Predictions of a model fitted to DFT for known or invented materials (not simulated directly):

ML-r2SCAN+rVV10 run on Ca2SeCl2 (P-3m1, No. 164) finished: effective hole mass = 1.41 m₀
ML-r2SCAN meta-GGA run on TiGe2O6 (Pmn21, No. 31), neutral O vacancy, O-rich growth conditions finished: ΔEf = 4.63 eV
ML-r2SCAN meta-GGA run on B impurity in Ir at T = 700 K finished: Gibbs energy of GB segregation = -1.64 eV
ML-HSE06 hybrid DFT run on Y2ScPdO (P4/mmm) finished: predicted VBM–CBM gap = 0.00 eV
ML-r2SCAN meta-GGA run on Na2P3H (P-1, No. 2) finished: conduction-band effective mass = 0.65 m₀
ML-r2SCAN+rVV10 run on Y4CuTe3 (R-3m, No. 166) finished: modulus of rigidity (G) = 29.1 GPa
ML-r2SCAN+rVV10 run on amorphous IGO (Ga:In = 84:16) (remark: a learned potential made the glass) finished: density ρ = 5.55 g/cm^3
ML-r2SCAN meta-GGA run on Be3Ga deposited on a-SiO2 (remark: a learned potential made the glass; this method failed a lab check) finished: metal gate effective work function = 3.96 eV
ML-r2SCAN+rVV10 run on Ba3Ga2O6 (P21) finished: modulus of rigidity (G) = 27.6 GPa
ML-r2SCAN+rVV10 with HSE06 band edges run on SrBi2O4(100) (C2/m)/Ge(100) (Fd-3m) finished: band offset VBM(SrBi2O4) − VBM(Ge) = -2.75 eV
ML-r2SCAN+rVV10 run on SnSbSe2Cl (P21/m, No. 11) finished: effective hole mass = 0.43 m₀
ML-HSE06 hybrid DFT run on Tl3GdBr6 (C2, No. 5) finished: predicted VBM–CBM gap = 4.07 eV
ML-r2SCAN with HSE06 band edges run on Hg2Sn3Se8 (C2/m, No. 12), Se vacancy (remark: further charges may be stable) finished: trap level Et − Ev (0/-1) = 0.90 eV
ML-DFT-LDA run on Cd3In (Pmmn, No. 59) finished: modulus of rigidity (G) = 13.4 GPa
ML-r2SCAN meta-GGA run on Y8Al (I4/mmm, No. 139), (301) surface plane finished: WF = 3.42 eV
ML-HSE06 hybrid DFT run on Nd4SmTlO9 (P-1) finished: optical permittivity ε_opt = 4.12
ML-r2SCAN+rVV10 run on amorphous Ta55Fe28Ge17 oxide (remark: a learned potential made the glass) finished: density ρ = 6.55 g/cm^3
ML-r2SCAN meta-GGA run on Zn6Tc2Ge3N10 (Amm2, No. 38), pair of Zn_Ge and Ge_Zn antisite defects, charge: 0 finished: ΔE for site exchange of a nearby atom pair = 0.39 eV
ML-r2SCAN+rVV10 run on BaTe2(101) (I4/mcm)/Ru(0001) (P63/mmc) (remark: this method failed a lab check) finished: W_sep = 2.21 J m-2
ML-HSE06 hybrid DFT run on Ba2Sn(PO4)2 (P21/c, No. 14) finished: optical permittivity ε_opt = 2.92
ML-r2SCAN meta-GGA run on Ni5RhAl2 (I4/mmm, No. 139) finished: Drude plasma frequency = 3.76 eV
ML-r2SCAN and r2SCAN+rVV10 run on AlSiTe3 (P-31m, No. 162) finished: static dielectric constant κ = 13.2
ML-r2SCAN meta-GGA run on Mg3Nb2O8 (P21/c, No. 14), pair of Mg_Nb and Nb_Mg antisite defects, charge: 0 finished: ΔE for site exchange of a nearby atom pair = 2.69 eV
ML-r2SCAN+rVV10 run on Si2(CN2)N2 (Cc, No. 9), (010) surface plane finished: surface energy = 1.76 J m-2
ML-r2SCAN meta-GGA run on SrAcGeB6Rh12 (R-3m, No. 166) finished: electron-phonon resistivity at 300 K = 25.5 μΩ cm
ML-r2SCAN meta-GGA run on GaGeCO6 (P21/c, No. 14), (010) surface plane, from the bulk band edges finished: ionisation energy = 8.60 eV
ML-r2SCAN+rVV10 run on SrYIn2Sb4 (Pm, No. 6), (110) surface plane finished: surface energy = 0.66 J m-2
ML-HSE06+SOC run on In0.25Al0.625Ga0.125As0.25P0.75/InAlP (In content 56.25%) heterojunction, coherently strained to (001)-oriented GaP (remark: this method failed a lab check) finished: band offset CBM(In0.5625Al0.4375P) − CBM(In0.25Al0.625Ga0.125As0.25P0.75) = 0.00 eV
ML-r2SCAN with HSE06 band edges run on β-Ga2O3(010) covered by NbS (remark: this method failed a lab check) finished: Schottky barrier Φn = 0.34 eV
ML-r2SCAN+rVV10 run on Y3Sb2As (P-3m1), (11-21) surface finished: surface energy = 0.90 J m-2
ML-r2SCAN meta-GGA run on Ta2O5 (P-1, No. 2) finished: effective hole mass = 3.3 m₀
ML-r2SCAN meta-GGA run on BaCdGeSe4 (Ama2), (010) surface finished: ionisation energy = 4.90 eV